Estimated by a model fitted to DFT

Crystal & Theory & Remark & Result \\
\hline
Cmcm SrSn(010) on Pm-3m K3AuO(110) & surrogate r2SCAN+rVV10 & this method failed a lab check: work of separation & work of separation per unit area 0.7 J/m² \\
Pm-3m HoHg(110) on Pnma Sr3SiO(100) & surrogate r2SCAN+rVV10 & this method failed a lab check: work of separation & work of separation per unit area 1.3 J/m² \\
P4/mmm FePt(001) on Pnnm CuSe2(101) & surrogate r2SCAN+rVV10 & - & work of separation per unit area 3.3 J/m² \\
Nb(110)/C-terminated WC(0001) interface & surrogate r2SCAN+rVV10 & this method has passed no lab check, and failed one on pairs that react & interface separation energy 7.9 J/m² \\
D022 NbGa3(112) on a trigonal AlPO4(10-10) substrate & surrogate r2SCAN+rVV10 & this method failed a lab check: work of separation & work of separation per unit area 0.6 J/m² \\
β-WP2(010) on a TiSi2(010) (Cmcm) substrate & surrogate r2SCAN+rVV10 & - & work of separation per unit area 2.3 J/m² \\
cubic LuMg(100) on a cubic LaRh2(110) substrate & surrogate r2SCAN+rVV10 & - & work of separation per unit area 4 J/m² \\
D03 LaMg3(110) on a hexagonal LiO(11-20) substrate & surrogate r2SCAN+rVV10 & this method failed a lab check: work of separation & work of separation per unit area 7.1 J/m² \\